Machine-learning estimates, not calculations

[ML-predicted HSE06] diamond cubic Si [Fd-3m], Zn on Si's site next to interstitial K: binding energy of the complex for n-type limit, E_F = E_c (energy cost of separating the pair) = 1.08 eV
[surrogate r²SCAN] wurtzite zinc(II) oxide, niobium interstitial migration, doubly positive: migration barrier = 0.94 eV
[ML-estimated r²SCAN] θ-aluminium oxide, tantalum interstitial migration, triply positive: migration barrier = 1.65 eV
[ML-r²SCAN] 3C-carborundum, migration of the Na_Si–V_Si pair, singly positive: migration barrier = 5.45 eV